tetragonal Sr5TeSe4 [I4] by ML-r2SCAN+rVV10 → Poisson's ratio 0.226
monoclinic Bi(ZnO3)I [P21/c] by ML-r2SCAN+rVV10 → Poisson's ratio 0.292
monoclinic CaLaAl3O7 [P21] by ML-r²SCAN → Poisson's ratio 0.297
orthorhombic Y2Ga5Cu9Au9 [C2221] by ML-r²SCAN → Poisson's ratio 0.381